# Estimates from a network trained on simulations (not simulated directly)

Calculations on a GaHfLa(101) slab (space group No. 62) with an ML model of the study of adsorption in HSE06+D4 (starting from r²SCAN's structures) yield an E_ads(H) from HSE06+D4 of -1.20 eV. Calculations on P42/mnm IrO2(110) on P4/nmm ThOSe(001) with ML-r²SCAN+rVV10 with HSE06 band edges (remark: this method failed a lab check) yield an electron Schottky barrier of 0.50 eV.